Estimates for ideal, clean interfaces

Q: What does ML-r2SCAN+rVV10 give for Sr(111) on C-ended Ti3AlC(001) (antiperovskite structure) (remark: this method has passed no lab check, and failed one on pairs that react)?
A: The work of interfacial separation per unit area is 1.44 J m-2.

Q: What does ML-r2SCAN+rVV10 give for an oP₁₀-CrB₄(100)/hexagonal WSe₂(0001) stack (remark: this method failed a lab check: work of separation)?
A: The interface separation energy is 1.5 J m-2.